crystal  space group  system  method  remark  (0/-1) defect level above the top of the valence band [eV]
Te  #148  N<sub>Te</sub> center  ML-r²SCAN+rVV10 with HSE06 band edges  further charges may be stable  0.01
BaMg<sub>2</sub>Bi<sub>2</sub>  #164  K<sub>Ba</sub> center  ML-DD-RSH-CAM  further charges may be stable  0.00
BaAg<sub>2</sub>GeSe<sub>4</sub>  #23  Ti<sub>Ba</sub> center  ML-HSE06  further charges may be stable  0.60
Tl<sub>2</sub>PtSe<sub>2</sub>  #36  V<sub>Se</sub> center  ML-r²SCAN with HSE06 band edges  further charges may be stable  0.59